Estimates for ideal, clean interfaces

At the ML-estimated r²SCAN+rVV10 level, cubic NiAl (110) grown on orthorhombic BaZnF4 (010) (remark: this method failed a lab check: work of separation) shows an interface separation energy of 0.72 J/m².
At the ML-estimated r²SCAN+rVV10 level, tetragonal CuAu (001) grown on tetragonal Mo2B (101) shows an interface separation energy of 4.42 J/m².
According to ML-estimated r²SCAN+rVV10, tetragonal YB4 (100) grown on β-W (111) has an interface separation energy of 3.9 J/m².
At the ML-estimated r²SCAN+rVV10 level, P6/mmm ScB2(0001) on Fm-3m Pt(111) shows an interface separation energy of 5.64 J/m².
According to ML-estimated r²SCAN+rVV10, tetragonal Ta2Si (112) grown on CsCl-type HoHg (100) has an interface separation energy of 3.22 J/m².
According to ML-estimated r²SCAN+rVV10, Pm-3m Ni3Ge(111) on Fddd TiGe2(001) has an interface separation energy of 3.9 J/m².
According to ML-estimated r²SCAN+rVV10, CaCu5-type YCo5 (0001) grown on rock-salt InTe (110) has an interface separation energy of 2.16 J/m².
At the ML-estimated r²SCAN+rVV10 level, the rock salt-structured NbN (110)/Ce (001) interface (remark: this method has passed no lab check, and failed one on pairs that react) shows a work of interfacial separation per unit area of 3.54 J/m².
At the ML-estimated r²SCAN+rVV10 level, α-MoGe2 (001) grown on rutile CoF2 (100) (remark: this method failed a lab check: work of separation) shows an interface separation energy of 0.99 J/m².
According to ML-estimated r²SCAN+rVV10, the B-type pentoxide-structured Nb2O5 (100)/Y (0001) interface (remark: this method failed a lab check: a work of adhesion's change between two substrates) has a work of interfacial separation per unit area of 3.79 J/m².
According to ML-estimated r²SCAN+rVV10, hexagonal LiPd (0001) grown on apatite Ca5P3O12F (10-11) (remark: this method failed a lab check: work of separation) has an interface separation energy of 1.17 J/m².
According to ML-estimated r²SCAN+rVV10, tetragonal Cr5B3 (101) grown on tetragonal CsAgO (110) (remark: this method failed a lab check: work of separation) has an interface separation energy of 1.8 J/m².